Machine-learning estimates, not calculations

With surrogate HSE06, we obtain for Ag at a site normally held by Si as a nearest neighbour of the K interstitial in alpha-quartz SiO2 (P3221) (remark: shallow levels aren't counted) a E_C − ε(+1/0) of 7.03 eV.